ML-DFT (r2SCAN) gives Ru with Sn in solid solution (400 K) a free energy of solute segregation to grain boundaries of -0.71 eV.